Formula	Theory	Remark	Work of separation [J/m²]
P63/mmc WS2(0001) on I-42m Zr3GeO8(101)	ML-r²SCAN+rVV10	this method failed a lab check	0.49
Cmc21 Rb2S3(010) on P42/mnm MnF2(100)	ML-r²SCAN+rVV10	this method failed a lab check	0.56
Aea2 Si2CN4(100) on F-43m ZnSe(100)	ML-r²SCAN+rVV10	this method failed a lab check	0.89
RuSb<sub>2</sub> (101)/InP (110)	ML-r²SCAN+rVV10	this method failed a lab check	1.28
Cu (111)/BaZnOS (010)	ML-r²SCAN+rVV10	this method failed a lab check	0.94
NdCd (110)/LaSeF (10-10)	ML-r²SCAN+rVV10	this method failed a lab check	0.93
Rh (111)/Sc<sub>2</sub>O<sub>2</sub>S (0001)	ML-r²SCAN+rVV10	this method failed a lab check	1.31
Ta<sub>3</sub>S<sub>2</sub> (010)/Hf<sub>2</sub>N<sub>2</sub>S (0001)	ML-r²SCAN+rVV10	this method failed a lab check	0.40